Learned estimates of DFT results for known or invented materials

[ML-HSE06 + spin-orbit coupling] In0.375Al0.625As/In0.1875Al0.8125As on InAs0.0625P0.9375(001) (remark: this method failed a lab check): electron barrier from the first layer into the second = 0.08 eV
[ML-HSE] C17H18N2O3 in P-1: predicted band gap = 3.49 eV
[ML-r2SCAN+rVV10] H2SiCO in C2/c: electron effective mass = 0.59 electron masses
[ML-r2SCAN+rVV10 with HSE06 band edges] ReMoSe4 in Cmm2, V_Mo defect, under the most favorable growth conditions for the defect (remark: further charges may be stable): formation energy with Fermi level in mid gap = 2.92 eV
[ML-r²SCAN] MgIn2Ga in P63/mmc: plasma frequency = 7.89 eV
[ML-r2SCAN with HSE06 band edges] AgHg3GaS5 in P1, Hg_Ga defect, under the most favorable growth conditions for the defect (remark: further charges may be stable): formation energy with Fermi level in mid gap = 0.68 eV
[ML-r²SCAN] Zr4SiC3 in P63/mmc, (10-12) surface: work function = 3.30 eV
[ML-r2SCAN on a learned potential's paths] TiGeO4 in Cmcm, Ge vacancy migration, ion charge: 3, path: the easiest: migration barrier = 1.80 eV